# Approximate values from a learned model for possibly hypothetical materials

With ML-DFT-r2SCAN, we obtain for Rb2LiVO4 (space group No. 36) a magnitude of the piezoelectric charge constant under hydrostatic pressure of 0.7 pC/N.